Estimated by a model fitted to DFT

- GaN [P63mc], Cl migration by the vacancy mechanism, wurtzite, on N's site, paired with a vacancy of N, charge +3: ML-estimated r²SCAN migration barrier 3.9 eV
- β-Ga2O3 [C2/m], C on O's site next to Mo on Ga's site: estimated HSE (remark: shallow levels aren't counted) ε(3+/2+) − Ev 1.76 eV
- rutile GeO2 [P42/mnm], interstitial vanadium complexed with As replacing Ge: ML-predicted HSE (remark: shallow levels aren't counted) ε(2+/+) − Ev 2.7 eV
- monoclinic HfO2 [P21/c], As on Hf's site next to C on Hf's site: ML-predicted HSE binding energy Eb (positive means attraction) for As_{Hf}⁺ + C_{Hf}⁰ -> (As_{Hf}-C_{Hf})⁺ 1.01 eV
- wurtzite AlN [P63mc], Br_{N}–Br_{N} pair: estimated HSE binding energy Eb (positive means attraction) for neutral pair from neutral constituents 0.41 eV
- corundum (Al2O3), F_{i}–Ge_{Al} pair: estimated HSE binding energy Eb (positive means attraction) for Ge_{Al}⁺ + F_{i}⁺ -> (Ge_{Al}-F_{i})²⁺ -0.45 eV
- SiC [F-43m], P hopping between interstitial positions, 3C, charge state +5: ML-r²SCAN migration barrier 3.8 eV
- bixbyite In2O3 [Ia-3], Mo_{In}–B_{In} pair: ML-predicted HSE binding energy Eb (positive means attraction) for B_{In}⁰ + Mo_{In}⁺ -> (B_{In}-Mo_{In})⁺ 0.33 eV
- diamond cubic Si [Fd-3m], Na_{i}–F_{i} pair: estimated HSE (remark: shallow levels aren't counted) ε(2+/0) − Ev 0.32 eV
- TiO2 [P42/mnm], Mn hopping between interstitial positions, rutile, charge state +4: ML-estimated r²SCAN migration barrier 1.24 eV
- Si3N4 [P63/m], diffusion of N-site P via N vacancies, β-phase, charge state +3: ML-estimated HSE migration barrier 4.02 eV
- hexagonal La2O3 [P-3m1], W_{La}–Na_{La} pair: estimated HSE binding energy Eb (positive means attraction) for neutral pair from neutral constituents 5.76 eV
- diamond (C), Ni_{i}–B_{C} pair: estimated HSE binding energy Eb (positive means attraction) for neutral pair from neutral constituents 3.84 eV
- monoclinic ZrO2, Ti_{Zr}–In_{Zr} pair: estimated HSE binding energy Eb (positive means attraction) for Fermi level at the host's own trapped hole's level 0.02 eV
- antiferrodistortive SrTiO3, Na_{Ti}–B_{Sr} pair: ML-predicted HSE binding energy Eb (positive means attraction) for B_{Sr}⁻ + Na_{Ti}³⁻ -> (B_{Sr}-Na_{Ti})⁴⁻ 0.27 eV
- Sc2O3 [Ia-3], Sn hopping between interstitial positions, bixbyite, charge state 0: ML-estimated r²SCAN migration barrier 1.29 eV
- ZB GaAs, Ti_{Ga}–Na_{Ga} pair: surrogate HSE (remark: shallow levels aren't counted) ε(−/2−) − Ev 1.31 eV
- alpha-quartz SiO2 [P3221], Se_{O}–C_{O} pair: ML-predicted HSE binding energy Eb (positive means attraction) for neutral pair from neutral constituents 1.01 eV
- Y2O3 [Ia-3], N hopping between interstitial positions, bixbyite, charge state +3: ML-predicted r²SCAN migration barrier 0.99 eV
- zircon-type ZrSiO4, O_{i}–Ag_{Zr} pair: ML-predicted HSE (remark: shallow levels aren't counted) acceptor ionization energy (0/−) 1.11 eV
- zincite (ZnO), Fe_{Zn}–Ag_{Zn} pair: ML-estimated HSE binding energy Eb (positive means attraction) for neutral pair from neutral constituents 1.31 eV
- B1 MgO, Y_{Mg}–Ga_{Mg} pair: ML-HSE binding energy Eb (positive means attraction) for EF at the VBM -0.37 eV
- hexagonal BN, Ti_{B}–Hf_{B} pair: surrogate HSE binding energy Eb (positive means attraction) for Hf_{B}⁻ + Ti_{B}⁰ -> (Hf_{B}-Ti_{B})⁻ 1.49 eV
- ZnS [F-43m], Ge migration by the vacancy mechanism, zinc-blende, on Zn's site, paired with a vacancy of Zn, charge 0: ML-estimated r²SCAN migration barrier 1.8 eV
- WSe2 [P63/mmc], H hopping between interstitial positions, bulk 2H, charge state -1: estimated r²SCAN migration barrier 0.9 eV
- rhombohedral LaAlO3 [R-3c], B on Al's site next to Se on O's site: estimated HSE binding energy Eb (positive means attraction) for EF at the CBM 0.99 eV
- CuAu-I ordered InGaAs2 [P-4m2], Br on As's site next to interstitial Na, an ordered alloy: surrogate HSE (remark: shallow levels aren't counted) Ec − ε(3+/+) 0.2 eV
- HfSiO4 [I41/amd], F on O's site next to Na on Si's site: estimated HSE binding energy Eb (positive means attraction) for F_{O}⁺ + Na_{Si}⁰ -> (F_{O}-Na_{Si})⁺ 1.74 eV